# Values estimated by a neural network for known or invented materials

| formula | space group | functional | result |
|---|---|---|---|
| B₂O₃ | P2/m, No. 10 | ML-r2SCAN meta-GGA | high-frequency dielectric constant ε∞ 2.56 |
| Cd₄Cu₂O₁₇P₄Zn | Cm, No. 8 | ML-r²SCAN+U and HSE06 | high-frequency dielectric constant ε∞ 3.11 |
| AlIn₃Na₁₄O₁₃ | P1̄, No. 2 | ML-r²SCAN and PBEsol+U | high-frequency dielectric constant ε∞ 3.09 |
| As₃HS₈ | P2₁/m, No. 11 | ML-r2SCAN meta-GGA | high-frequency dielectric constant ε∞ 5.36 |
| double perovskite NiO₆Sr₂U | - | ML-HSE06 hybrid DFT | high-frequency dielectric constant ε∞ 4.15 |
| Li4Pu2In3Ag8BiO18 | P2/c | ML-r2SCAN meta-GGA | high-frequency dielectric constant ε∞ 6.21 |
| BiOsSe | P2₁/c, No. 14 | ML-HSE06 hybrid DFT | high-frequency dielectric constant ε∞ 19.0 |
| CaHgTi2O6 | Pmn21 | ML-HSE06 hybrid DFT | high-frequency dielectric constant ε∞ 5.71 |
| B₆BrCsNa₃O₁₃ | P2₁/c, No. 14 | ML-r2SCAN meta-GGA | high-frequency dielectric constant ε∞ (r2SCAN) 2.93 |
| As₂CrKS₇ | C2, No. 5 | ML-HSE06 hybrid DFT | high-frequency dielectric constant ε∞ 5.06 |
| BrClCo₂O₈Sc₄ | P4/mmm, No. 123 | ML-r²SCAN and PBEsol+U | high-frequency dielectric constant ε∞ 5.61 |
| HNa₂S₄SbZn | P1̄, No. 2 | ML-r2SCAN meta-GGA | high-frequency dielectric constant ε∞ 4.51 |
| FIrSn | F4̄3m, No. 216 | ML-r2SCAN meta-GGA | high-frequency dielectric constant ε∞ 12.0 |
| NbNi₂O₁₂Ta₂V | P4mm, No. 99 | ML-r2SCAN meta-GGA | high-frequency dielectric constant ε∞ 6.52 |
| Nb₃O₁₅Ta₂V | C2/m, No. 12 | ML-r²SCAN+U | high-frequency dielectric constant ε∞ 4.92 |
| CsLiCr2CuO5 | P-1 | ML-r²SCAN+U and HSE06 | high-frequency dielectric constant ε∞ 4.02 |
| GeK₆N₃O₁₁ | P2₁/c, No. 14 | ML-HSE06 hybrid DFT | high-frequency dielectric constant ε∞ 2.31 |
| InMgS₅Zn₃ | P1, No. 1 | ML-r2SCAN meta-GGA | high-frequency dielectric constant ε∞ (r2SCAN) 5.50 |
| Br₃FGe | P31m, No. 157 | ML-r²SCAN and r²SCAN+rVV10 | high-frequency dielectric constant ε∞ 2.91 |
| chalcopyrite CdP₂Si | - | ML-r2SCAN meta-GGA | high-frequency dielectric constant ε∞ 9.6 |
| spinel O₄V₂Zn | - | ML-HSE06 hybrid DFT | high-frequency dielectric constant ε∞ 4.57 |
| Na8Li3Mg2Br4Cl11 | C2/m | ML-r2SCAN meta-GGA | high-frequency dielectric constant ε∞ (r2SCAN) 2.63 |
| Bi7WAs8S24 | P1 | ML-r2SCAN meta-GGA | high-frequency dielectric constant ε∞ (r2SCAN) 10.6 |
| C₂₆H₁₆N₆ | P1̄, No. 2 | ML-HSE06 hybrid DFT | high-frequency dielectric constant ε∞ 3.41 |